## Cs3NaNp3S8(0001) surface (space group R-3m, #166)
ML-r²SCAN+rVV10 results
surface energy σ: 0.36 J m-2

## Sr3SnS4(11-20) surface (space group R3m, #160)
ML-r²SCAN+rVV10 results
VBM depth below vacuum: 4.08 eV

## AgNaHgGeS4 (space group I-4, #82), vacancy on the S sublattice
ML-r²SCAN with HSE06 band edges results
remark: further charges may be stable
ε(0/1−) − Ev: 1.69 eV

## Na12Ge7Ir2S12O12 (space group P-1, #2)
ML-r2SCAN meta-GGA results
electron effective mass m*: 5.3 mₑ